All values below are estimates from a machine-learned model of what the named method would give, not calculations or measurements. Some random noise has been added.

We report the ML-estimated HSE06 pair binding strength (energy by which the neutral pair lies below its separate neutral constituents) for an interstitial Pt atom next to an extra Fe atom between lattice sites in Ge as 1.0 eV.
ML-estimated HSE06 predicts the neutral-pair binding energy (positive when the pair is more stable than its separate neutral parts) for the F-on-Si substitution paired with a substitutional Ga atom at nearest-neighbour distance in Si to be 2.10 eV.
Based on ML-estimated HSE06, the binding energy for C on the Ge sublattice with the Zr-on-Ge substitution as its nearest neighbour in SiGe (F-43m) (remark: all defects neutral) is estimated at about 0.5 eV.
For a system consisting of La occupying one Ge site in the first coordination shell of As on the Ge sublattice in Ge, the ML-estimated HSE06 pair stabilization energy (energy saved by combining two neutral defects into a neutral complex) is 1.79 eV.
For the Mo_i defect and an interstitial Ag atom in adjacent positions in the germanium lattice, the binding energy (energy released when two neutral defects form a neutral pair) at the ML-estimated HSE06 level of theory is 0.68 eV.
What does ML-estimated HSE06 give for the stepwise interstitial binding energy of the defect in germanium made by adding the Ta_i defect to a dopant-vacancy complex of composition TeV (remark: all defects neutral)? 2.5 eV.
We report the ML-estimated HSE06 incremental binding energy (separate cluster and interstitial minus the combined complex, all neutral) for the defect in germanium made by adding Zn at an interstitial site to the TeV cluster as 4.1 eV.
For the S interstitial next to Mn at an interstitial site in germanium, ML-estimated HSE06 gives the binding energy (neutral pair relative to its separate neutral parts, positive if bound) as 1.5 eV.
The ML-estimated HSE06 data give the neutral-pair binding energy for the W interstitial with substitutional Na as its nearest neighbour in Ge (Fd-3m) as 2.51 eV.
Q: What is the ML-estimated HSE06 neutral binding energy (referenced to the two isolated neutral defects, positive if pairing is favoured) for Ge substituting for Si in the first coordination shell of Cr on a host lattice site in silicon? A: 0.04 eV.
With the ML-estimated HSE06 functional, the defect-pair binding energy (all species neutral, positive for attraction) for a single H interstitial adjacent to an interstitial Ru atom in Ge (Fd-3m) works out to 2.1 eV.
The ML-estimated HSE06 prediction for the capture energy (drop in energy on adding one neutral interstitial to the neutral cluster) of the defect in silicon made by adding interstitial Co to a monovacancy with three S substituted in its first shell is 1.7 eV.
For a system consisting of Ge with Cd on a host lattice site sitting right next to the O interstitial, the ML-estimated HSE06 neutral-pair binding energy is about 0.16 eV.
Checked the ML-estimated HSE06 complex binding energy (sum of the two neutral formation energies minus that of the neutral pair) for the 1NN complex of the Mo_i defect with the Hf interstitial in Si (Fd-3m) and got about 1.07 eV.
[ML-estimated HSE06] The neutral-pair binding energy (positive when the pair is more stable than its separate neutral parts) for the nearest-neighbour pair of the As-on-Ge substitution and the P-on-Ge substitution in germanium is 0.4 eV.
